ML estimates for possibly hypothetical materials (not simulated directly)

crystal  symmetry  functional  rms Fermi velocity ⟨v_F²⟩^(1/2) [×10⁵ m/s]
Mn8P3SeS4  R-3m  ML-DFT (r2SCAN)  3.4